Q: What does ML-HSE06 give for the Sb(Sn) defect in Ca2TiSnSi2O10 (P-1) (remark: further charges may be stable)?
A: The trap level E_t − E_v (1+/0) is 3.94 eV.

Q: What does ML-r2SCAN with HSE06's shift give for Al23Ge10Se67 glass (remark: a learned potential made the glass; this method failed a lab check)?
A: The predicted Tauc optical gap is 1.90 eV.

Q: What does an ML model of a learned potential give for amorphous As20Sb24Si12Se44?
A: The mass per unit volume is 4.47 g/cm³.

Task: estimate the ML-r2SCAN result for CsMg4B3N6 (Immm).
Answer: predicted bandgap energy 2.90 eV

Q: What does ML-r2SCAN give for Al12As25Te52Se11 glass (remark: a learned potential made the glass)?
A: The total dielectric constant (electronic + ionic) is 20.8.

Task: estimate the ML-r2SCAN+rVV10 with HSE06 band edges result for the Pd (100)/GaSe monolayer junction (remark: this method failed a lab check).
Answer: n-type SBH 1.20 eV

Q: What does ML-r2SCAN+U give for CuMoO4 (P21/c) (remark: without LO-TO splitting)?
A: The ω_max(Γ) is 967 cm⁻¹.

Task: estimate the ML-G0W0 with spin-orbit coupling result for Ag2MgThTeS3 (Cm).
Answer: predicted bandgap energy 2.21 eV

Task: estimate the ML-HSE06 result for Na2HgCl4 (Pnma).
Answer: electronic dielectric constant 2.67

Q: What does ML-r2SCAN+rVV10 with HSE06 band edges give for the Re (10-10)/HfS2 monolayer junction (remark: this method failed a lab check)?
A: The n-type SBH is 0.55 eV.

Task: estimate the ML-HSE06 result for SrSc2O4 (P21/m).
Answer: predicted bandgap energy 5.29 eV

Q: What does ML-r2SCAN+rVV10 give for the YTaO4 (−111)–Au (001) interface (remark: this method failed a lab check)?
A: The work of separation is 0.65 J m⁻².

Task: estimate the ML-r2SCAN result for Mg4O3Se (I-42m).
Answer: enthalpy of formation -2.43 eV atom⁻¹

Task: estimate the ML-r2SCAN+rVV10 result for Fm-3m Li2S(111) on R-3c TeO3(01-12) (remark: this method failed a lab check).
Answer: work of separation 1.46 J m⁻²

Q: What does ML-r2SCAN+rVV10 with HSE06 band edges give for monolayer ZrNCl on TaSe2 (remark: this method failed a lab check)?
A: The n-type SBH is 0.99 eV.

Task: estimate the ML-r2SCAN+rVV10 result for bilayer SrGa2Se6 (remark: this method failed a lab check).
Answer: work of separation 0.310 J m⁻²